ML estimates for materials that may not exist.

Formula	Symmetry	Case	Method	Remark	Result
C5H4BaN2O5	P-1, #2	-	ML-r²SCAN+rVV10	-	conduction-band effective mass 7 m_e
P-1 HfZrO4(001) [baddeleyite (001)] on I4/mcm Cr5B3(101)	-	-	ML-r²SCAN+rVV10	this method failed a lab check	ideal work of separation (W_sep) 2.7 J m-2
FeV3Ni8 intermetallic	Cm, #8	-	ML-r²SCAN+U	without LO-TO splitting	highest phonon wavenumber at q = 0 (without LO–TO splitting) 330 cm⁻¹
MgS/Si0.75Ge0.15625Sn0.09375 heterojunction, (001) orientation, at the in-plane lattice constant of Ge0.875Sn0.125	-	-	ML-HSE06 + SOC	this method failed a lab check	valence band offset of MgS with respect to Si0.75Ge0.15625Sn0.09375 -2.2 eV
Co(0001)/Ti-terminated Ti2AlN(0001)	-	-	ML-r²SCAN+rVV10	this method failed a lab check	separation work 5.3 J m-2
WFe5Pt6 intermetallic	Cmmm, #65	-	ML-r2SCAN	-	Drude plasma frequency 4.5 eV
ordered InAs0.5P0.5	R3m, #160	As/In site exchange, charge: 0	ML-r2SCAN	-	formation energy of a close antisite pair 2.9 eV
Zr6CON	P42nm	(110) surface	ML-r2SCAN	-	surface energy γ 2.0 J m-2
Cu2ZnGeS4(001) (I-42m)/K2PdCl4(001) (P4/mmm) interface	-	-	ML-r²SCAN+rVV10 with HSE06 band edges	-	valence band offset of Cu2ZnGeS4 with respect to K2PdCl4 1.6 eV
Ba2FeWO6 (barium iron tungsten oxide)	R-3m, #166	neutral oxygen vacancy, O-rich conditions	ML-r²SCAN+U	-	E_form 5.4 eV
LuMnFeSi2 (lutetium manganese iron silicide)	P4/nmm, #129	-	ML-r2SCAN	-	formation energy per atom -0.6 eV atom⁻¹
Ba2ZnNi9As3Pt6Rh	P4/mmm	-	ML-r2SCAN	-	estimated VBM–CBM gap 0.0 eV
ordered MgSe0.5S0.5	I-42d, #122	S/Se site exchange, charge: 0	ML-r2SCAN	-	formation energy of a close antisite pair 0.1 eV
ZnGeO3(0001) (R-3)/ZnTe(110) (F-43m) interface	-	-	ML-r²SCAN+rVV10 with HSE06 band edges	-	valence band offset of ZnGeO3 with respect to ZnTe -2.3 eV
Tl(0001) on Ti2N(111) (anti-rutile structure)	-	-	ML-r²SCAN+rVV10	this method failed a lab check	separation work 1.4 J m-2
4H-SiC channel with an a-Hf0.9Zn0.1O1.63N0.18 dielectric	-	-	ML-r²SCAN with hybrid band edges	a learned potential made the glass; this method failed a lab check	ΔEc (barrier for electrons) 0.6 eV
glassy gallium-germanium-antimony-sulfur (10 at.% Ga, 4 at.% Ge, 11 at.% Sb and 75 at.% S)	-	-	ML-HSE06	a learned potential made the glass	estimated gap without tail states 2.2 eV
WPo2	P63/mmc, #194	(0001) surface plane	ML-r²SCAN+rVV10	-	ionisation energy 4.5 eV
MgSiAsP	I212121, #24	-	ML-r2SCAN	-	low-frequency dielectric constant 11
CaFe2O3 (calcium iron oxide)	Pnma, #62	(010) surface plane	ML-r²SCAN+rVV10	-	surface energy γ 1.0 J m-2
Sr7MgPd7W intermetallic	Pmc21, #26	-	ML-r2SCAN	-	bulk modulus 44 GPa
Ba2IrN	I-42d	-	ML-PBEsol	-	bulk modulus 46 GPa
amorphous Zr42H35N23 at 2.464 g/cm³	-	-	ML-r2SCAN	a learned potential made the glass	total dielectric constant (electronic + ionic) 18
glassy Hf33.7Si4.6O32.1N29.6	-	-	ML-r²SCAN+rVV10	a learned potential made the glass	Young's modulus (Y) 163 GPa